crystal & functional & electron Schottky barrier [eV] \\
\hline
CoAl(110) on Ca-ended CaTiO3(010) (orthorhombic perovskite structure) & ML-r2SCAN+rVV10 with HSE06 band edges & 0.78 \\
Tl(0001)/Ca-ended CaSnO₃(010) (orthorhombic perovskite type) stack & ML-r2SCAN+rVV10 with HSE06 band edges & 0.74 \\
Re(0001)/La₂O₃(0001) (A-type sesquioxide type) stack & ML-r2SCAN+rVV10 with HSE06 band edges & 1.87 \\
Pd(001)/CaO(110) (rock salt type) stack & ML-r2SCAN+rVV10 with HSE06 band edges & 2.76 \\
In(101)/LaInO₃(001) (orthorhombic perovskite type) stack & ML-r2SCAN+rVV10 with HSE06 band edges & 1.37 \\
Pd(001) on YVO4(110) (zircon structure) & ML-r2SCAN+rVV10 with HSE06 band edges & 0.73 \\
Ta(110) on KMgF3(110) (cubic perovskite structure) & ML-r2SCAN+rVV10 with HSE06 band edges & 2.87 \\
La(111)/LaScO₃(100) (orthorhombic perovskite type) stack & ML-r2SCAN+rVV10 with HSE06 band edges & 1.34 \\
Tl(0001)/Y₂SiO₅(001) (X2 oxyorthosilicate type) stack & ML-r2SCAN+rVV10 with HSE06 band edges & 2.98 \\
Al(001)/Mg₂SiO₄(100) (olivine type) stack & ML-r2SCAN+rVV10 with HSE06 band edges & 2.71 \\
Pt₃Sn(111)/SrO(001) (rock salt type) stack & ML-r2SCAN+rVV10 with HSE06 band edges & 2.58 \\
Al₃Sc(111)/LaPO₄(001) (monazite type) stack & ML-r2SCAN+rVV10 with HSE06 band edges & 2.57 \\
La(001)/LaScO₃(001) (orthorhombic perovskite type) stack & ML-r2SCAN+rVV10 with HSE06 band edges & 1.30 \\
Ga(010)/ZnO(101̄0) (wurtzite type) stack & ML-r2SCAN+rVV10 with HSE06 band edges & -0.09 \\
Sb(0001)/Ta₂O₅(111) (B-type pentoxide type) stack & ML-r2SCAN+rVV10 with HSE06 band edges & 1.26 \\
Ag(001)/CaWO₄(112) (scheelite type) stack & ML-r2SCAN+rVV10 with HSE06 band edges & 1.19 \\
Cr(110)/Sn-ended CaSnO₃(010) (orthorhombic perovskite type) stack & ML-r2SCAN+rVV10 with HSE06 band edges & 0.63 \\
In(101)/V₂O₅(001) (shcherbinaite type) stack & ML-r2SCAN+rVV10 with HSE06 band edges & 0.47 \\
Cr(110)/MgO(110) (rock salt type) stack & ML-r2SCAN+rVV10 with HSE06 band edges & 2.53 \\
Be(0001)/Y₂Si₂O₇(110) (thortveitite type) stack & ML-r2SCAN+rVV10 with HSE06 band edges & 2.50 \\
Al(111)/NaTaO₃(120) (orthorhombic perovskite type) stack & ML-r2SCAN+rVV10 with HSE06 band edges & -0.17 \\
Tl(0001)/Li₂O(110) (antifluorite type) stack & ML-r2SCAN+rVV10 with HSE06 band edges & 3.53 \\
Ni(111)/V₂O₅(001) (shcherbinaite type) stack & ML-r2SCAN+rVV10 with HSE06 band edges & 0.48 \\
Sr(111)/BeO(112̄0) (wurtzite type) stack & ML-r2SCAN+rVV10 with HSE06 band edges & 3.52 \\
Sn(100)/Sr-ended SrSnO₃(010) (orthorhombic perovskite type) stack & ML-r2SCAN+rVV10 with HSE06 band edges & 0.21 \\
Ni(001)/NaF(110) (rock salt type) stack & ML-r2SCAN+rVV10 with HSE06 band edges & 3.16 \\
NiAl(110)/Nb₂O₅(100) (B-type pentoxide type) stack & ML-r2SCAN+rVV10 with HSE06 band edges & 0.36 \\
Cu3Au(111) on YF3(001) (β-YF3 structure) & ML-r2SCAN+rVV10 with HSE06 band edges & 4.62 \\
Bi(0001)/Y₂Si₂O₇(110) (thortveitite type) stack & ML-r2SCAN+rVV10 with HSE06 band edges & 3.09 \\
Cu(001)/Li₂SiO₃(100) (lithium metasilicate type) stack & ML-r2SCAN+rVV10 with HSE06 band edges & 3.16 \\
Rh(001)/Ta₂O₅(111) (B-type pentoxide type) stack & ML-r2SCAN+rVV10 with HSE06 band edges & 1.47 \\
Pt3Sn(111) on La2SiO5(100) (X1 oxyorthosilicate structure) & ML-r2SCAN+rVV10 with HSE06 band edges & 3.40 \\